Neither calculated nor measured, every value below is a machine-learned model's estimate of what the named method would find. Some random noise has been added.

Next is Mg occupying one Si site placed at the Zr3Au-on-Si(110) interface (remark: an idealized interface), where ML-predicted r2SCAN puts the segregation energy (final minus initial energy as the dopant leaves the semiconductor interior for the best interface site) at -2.9 eV.
The ML-predicted HSE06 number for the interstitial detachment energy (cost of moving the added interstitial far from the cluster, all species neutral) of the defect in Ge made by adding interstitial vanadium to a vacancy decorated with four S on adjacent substitutional sites is 2.28 eV.
Question: For a complex of one H atom in place of a host O atom and As substituting for O at nearest-neighbour separation in Ga2O3 (C2/m), what is the complex binding energy (sum of the two neutral formation energies minus that of the neutral pair) in ML-predicted HSE06? Answer: about -0.4 eV.
Property: bulk-to-interface transfer energy (dopant energy at the best interface site minus that in the semiconductor); system: ErZn12 on SiGe(110) with a single N atom replacing Si at the interface (remark: an idealized interface); ML-predicted r2SCAN value: about -2.1 eV.
